Estimates, from a fitted model

# ML-estimated band gap [eV]; ML-estimated formation enthalpy [eV/atom]; ML-estimated thermal conductivity [W/m·K]; ML-estimated shear modulus μ [GPa]; ML-estimated Debye temperature θ_D [K]
Zn0.5Li0.5Ge1.1Ga0.9N3 is 3.30, -0.52, 10.5, 90, 585
Sb2Se1.6S1.4 is 1.34, -0.27, 1.01, 15.3, 188
BiSCl0.56I0.44 is 1.68, -0.57, 0.70, 13.7, 151
Mo0.8W0.2Sn2O6 is 1.90, -1.96, 9.0, 84, 497
KHgSbSe3 is 1.70, -0.56, 0.460, 10.4, 137
Nd10S14O is 2.68, -2.49, 1.45, 36.0, 287
Mg2SiSe3.2S0.8 is 3.16, -1.18, 1.47, 27.0, 294
NaCu2InO4 is 1.78, -1.33, 5.3, 55, 426
VLiNa2O4 is 3.72, -2.38, 2.32, 25.5, 452
InGaSb0.5P1.5 is 1.40, -0.34, 6.7, 36.8, 313
Mg2InMo0.01Sb0.99O6 (R3, no. 146) is 3.98, -2.34, 8.0, 84, 551
TlO is 1.43, -0.78, 1.95, 18.6, 164
Ni0.2Mg0.8H2 is 2.80, -0.22, 4.27, 36.6, 611
CrGaSe2 is 1.04, -0.72, 2.81, 21.5, 221
Cu4Na2B4O11 is 2.48, -1.88, 4.39, 27.7, 405
Dy1.2Bi0.8Te3 is 0.25, -0.97, 0.85, 22.9, 180